Machine-learning estimates, not calculations

{"formula": "rutile SnO2", "case": "W substituting for Sn immediately neighbouring the N-on-O substitution", "xc": "ML-predicted HSE06", "remark": "shallow levels aren't counted", "energy of the +1/0 transition below the conduction band bottom [eV]": 0.02}
{"formula": "wurtzite GaN", "case": "complex of hafnium in place of one gallium atom and an extra, interstitial manganese atom", "xc": "ML-predicted HSE06", "remark": "shallow levels aren't counted", "depth of the +2/+1 level below the CBM [eV]": 1.42}